{"formula": "YOBr in bilayer form", "xc": "ML-r²SCAN+rVV10", "remark": "this method failed a lab check", "interfacial work of separation [J/m²]": 0.24}
{"formula": "Ni2PtSn(110) surface", "sg": "F-43m, cubic", "xc": "ML-r2SCAN", "vacuum work function [eV]": 4.8}
{"formula": "La2ZnCrO6", "sg": "P-1, triclinic", "xc": "ML-HSE06", "predicted bandgap [eV]": 2.4}
{"formula": "amorphous Ge12Si15Te73", "xc": "ML-r²SCAN+rVV10", "remark": "a learned potential made the glass", "formation energy per atom [eV per atom]": 0.1}
{"formula": "ML MoTe2/AuIn2 (111)", "xc": "ML-r²SCAN+rVV10", "work of adhesion W_adh for rigid separation [J/m²]": 0.5}
{"formula": "Sb (01-15) [R-3m]/ZnS (100) [F-43m]", "xc": "ML-r²SCAN+rVV10 with HSE06 band edges", "remark": "this method failed a lab check", "φBn [eV]": 2.0}
{"formula": "Sr2ScInSi2S9", "sg": "P-1, triclinic", "xc": "ML-r2SCAN", "remark": "without LO-TO splitting", "maximum zone-center phonon frequency (no LO-TO splitting) [1/cm]": 566}
{"formula": "largely disordered Pt3Cr/a-HfO2 stack", "xc": "ML-r2SCAN", "remark": "a learned potential made the glass; this method failed a lab check", "metal gate effective work function [eV]": 4.9}